Machine-learning estimates, not calculations

[ML-estimated r2SCAN+rVV10] PdTe(101̄0)/SrGd₂O₄(001) interface (remark: this method failed a lab check: work of separation): work of separation = 0.6 J/m²
[ML-estimated r2SCAN+rVV10] MgPd(100)/Ni(100) interface: work of separation = 3.19 J/m²
[ML-estimated r2SCAN+rVV10] Fd-3m HfW2(111) on I4/mmm Y2BiO2(001): work of separation = 3.2 J/m²
[ML-estimated r2SCAN+rVV10] Na(110)/Ir₃Ge₇(100) interface: work of separation = 1.45 J/m²
[ML-estimated r2SCAN+rVV10] Nb₂B₃(010)/Pd(110) interface: work of separation = 4.79 J/m²
[ML-estimated r2SCAN+rVV10] Ta₂C(011̄1)/YSb(100) interface: work of separation = 1.87 J/m²
[ML-estimated r2SCAN+rVV10] SnSe(010) (Cmcm)/RbDyS₂(0001) interface: work of separation = 0.23 J/m²
[ML-estimated r2SCAN+rVV10] Ti₅Al₂C₃(0001)/HfMo₂(111) interface: work of separation = 5.31 J/m²